A fitted model's guesses for possibly hypothetical materials:

Q: What does ML-r²SCAN give for Sc3Co4Ga2 [C2/m]?
A: The free-carrier plasma frequency is 2.5 eV.

Task: estimate the ML-HSE06 + spin-orbit coupling result for In0.4375Al0.375Ga0.1875P/AlAs on GaP(001) (remark: this method failed a lab check).
Answer: conduction band step from In₀.₄₃₇₅Al₀.₃₇₅Ga₀.₁₈₇₅P to AlAs -0.2 eV

Task: estimate the ML-HSE result for amorphous Ga₅₁Ge₃₇As₁₂ (at.%) (remark: a learned potential made the glass).
Answer: predicted energy gap excluding band tails 1.8 eV

Task: estimate the ML-r²SCAN result for InGaBr4 [P2/c].
Answer: formation enthalpy -0.9 eV per atom

Q: What does ML-r2SCAN+rVV10 give for a Pb(001) coating on rutile-type OsO₂(101) (remark: this method failed a lab check)?
A: The work of separation W_sep is 1.2 J m-2.

Q: What does ML-r²SCAN give for a neutral vacancy on the selenium sublattice (VSe) in Sc₂TeSe₂ [Fdd2] (Se-rich conditions)?
A: The energy of formation is 3.9 eV.

Task: estimate the ML-r²SCAN result for V₄GeAsN₂ [P3m1].
Answer: predicted E_g 0.0 eV

Task: estimate the ML-r2SCAN with HSE06's shift result for amorphous (B₂O₃)₀.₅₇(GeO₂)₀.₃₄₇(Al₂O₃)₀.₀₈₃ (remark: a learned potential made the glass; this method failed a lab check).
Answer: predicted Tauc bandgap E_g 6.2 eV

Task: estimate the ML model of a dielectric-dependent hybrid + spin-orbit coupling result for a PbZrO₃/SrHfO₃ heterostructure grown on Sr₀.₅Pb₀.₅TiO₃(001) (remark: this method failed a lab check).
Answer: conduction band step from PbZrO₃ to SrHfO₃ 1.8 eV

Q: What does ML-r²SCAN give for SiO₂/HfO₂ (amorphous, oxide dipole layer with Pb/Tm = 50/50) (remark: a learned potential made the glass; this method failed a lab check; the HfO2 is largely crystalline)?
A: The threshold-voltage change (ΔV_TH) is -0.61 V.

Task: estimate the ML-r2SCAN+rVV10 with HSE06 band edges result for monoclinic NbSb₂(001) on top of monoclinic Ba₂Bi₂O₅(011) (remark: this method failed a lab check).
Answer: n-type SBH 0.3 eV

Task: estimate the ML-r2SCAN with HSE06's shift result for amorphous Hf64Al22Ir14 oxide (remark: a learned potential made the glass; this method failed a lab check).
Answer: predicted Tauc bandgap E_g 4.4 eV

Q: What does ML-r2SCANh give for Zn₄SiAg₂Hg₆Se₁₃ [P1̄]?
A: The formation enthalpy is -0.5 eV per atom.

Task: estimate the ML-r2SCAN+rVV10 result for the single-layer BiOI/ZrC(100) interface.
Answer: unrelaxed separation energy per unit area 0.4 J m-2

Task: estimate the ML-r²SCAN result for SnRh₃B [P4/mbm].
Answer: bulk modulus 216 GPa

Task: estimate the ML-r²SCAN result for PtRhY₂ [Pmc2₁].
Answer: shear modulus μ 33 GPa

Task: estimate the ML-r2SCAN+rVV10 result for the single-layer PdSe₂/Zn(0001) interface.
Answer: unrelaxed separation energy per unit area 0.5 J m-2

Task: estimate the ML-r²SCAN result for Zn₉Pt₃Sc [C2/m].
Answer: formation enthalpy -0.5 eV per atom

Task: estimate the ML-r2SCAN+rVV10 result for the TlSb₃S₆ (001) surface [P2₁/m] (from the bulk band edges).
Answer: IP 5.5 eV

Q: What does ML-r2SCAN+rVV10 give for N₃H₁₂O₇P [R3c]?
A: The electron effective mass m* is 0.6 m_0.

Task: estimate the ML-r2SCAN+rVV10 result for amorphous (Ta₂O₅)₀.₃₃₃(TiO₂)₀.₅₃₃(HfO₂)₀.₁₃₃ (remark: a learned potential made the glass).
Answer: gravimetric density 6.6 g/cm3

Q: What does ML-r²SCAN give for HfLi₂Ra₂Se₅ [C2/m]?
A: The optical dielectric constant calculated with r2SCAN is 6.3.

Task: estimate the ML-r2SCAN+rVV10 with HSE06 band edges result for cubic Fe(110) on top of orthorhombic YAlO₃(100) (remark: this method failed a lab check).
Answer: n-type SBH 2.8 eV

Task: estimate the ML model of a dielectric-dependent hybrid + spin-orbit coupling result for a Ba₀.₅Sr₀.₅Sn₀.₂₅Ti₀.₇₅O₃/KNbO₃ heterostructure grown on SrTiO₃(001) (remark: this method failed a lab check).
Answer: conduction band step from Ba₀.₅Sr₀.₅Sn₀.₂₅Ti₀.₇₅O₃ to KNbO₃ -0.7 eV